ML estimates for possibly hypothetical materials (not calculations)

With ML-DFT (r2SCAN), we obtain for Sr7Al4Ge9 (space group Fmm2) a lowest-energy plasmon of 13.0 eV.